Rough figures, taken from calculations and perturbed at random.

System: a nearest-neighbor Cu_Zn–Zn_i pair in wurtzite ZnO; functional: approximate HSE06; binding energy (positive if they attract) (between neutral defects): 2.36 eV.
Q: What is the approximate r2SCAN+rVV10 with HSE06 band edges conduction offset (film less substrate) for a Pm-3m RbCaF3(110)/I-42d CuGaTe2(110) heterostructure? A: about 2.45 eV.
With the approximate HSE06 functional, the transition level above valence band (-1/-3) for a nearest-neighbor Sr_Zr–H_i pair in monoclinic ZrO2 (No. 14) works out to about 4.85 eV.
At the approximate r2SCAN level, the solute-vacancy binding energy (positive if they attract) for vacancy-mediated W diffusion on the Pt sublattice in fcc Pt is about 0.1 eV.
